1. crystalline HfIrC2 on amorphous HfO2: ML-r²SCAN (remark: a learned potential made the glass) unrelaxed work of adhesion 2.18 J m⁻²
2. Ni3Au on amorphous Al2O3 with 4.5 O/nm² between them: ML-r²SCAN (remark: a learned potential made the glass) unrelaxed work of adhesion 1.91 J m⁻²